Learned estimates of DFT results for known or invented materials (not first-principles results)

compound, space group, functional, reflectance at 550 nm [%]
NbCo₃B₂, No. 191, ML-r2SCAN, 56.6